Estimated by a model fitted to DFT

Pd (111) [Fm-3m] on RbPrSe2 (10-14) [R-3m] by estimated r²SCAN+rVV10 (remark: this method failed a lab check: work of separation) => work of separation 1.48 J/m²
CuAu (101)/NbN (110) (rock salt type) interface by estimated r²SCAN+rVV10 (remark: this method has passed no lab check, and failed one on pairs that react) => work of separation 2.8 J/m²
ZnTe (110) [F-43m] on Ba3In2O6 (001) [I4/mmm] by estimated r²SCAN+rVV10 => work of separation 0.55 J/m²
Ba4As2O (001) [I4/mmm] on Ba2ZrS4 (001) [I4/mmm] by estimated r²SCAN+rVV10 => work of separation 0.95 J/m²
F-43m AlP(111)A on Pnma BaSi2O5(100) by estimated r²SCAN+rVV10 => work of separation 0.64 J/m²
PbS (110) [Fm-3m] on Rb2SnCl6 (110) [Fm-3m] by estimated r²SCAN+rVV10 => work of separation 0.24 J/m²
PtSi (100) [Pnma] on BaTiO3 (100) [P4mm] by estimated r²SCAN+rVV10 (remark: this method failed a lab check: work of separation) => work of separation 2.01 J/m²
LaCu2 (0001) [P6/mmm] on RuAl (110) [Pm-3m] by estimated r²SCAN+rVV10 => work of separation 3.25 J/m²